# Learned estimates of DFT results for materials that may not exist

When Ca1 K1 S1 Se1 Tl1 (#44) is calculated with ML-HSE06 with spin-orbit coupling where it matters, averaged at 300 K, over all directions, the direction-averaged hole mass from HSE06 is 0.6 m_e.

We ran ML-HSE06 hybrid DFT on amorphous Si55Al28Sc17 oxynitride with 34% N (remark: a learned potential made the glass) and found that its predicted E_g (with band tails) is 4.2 eV.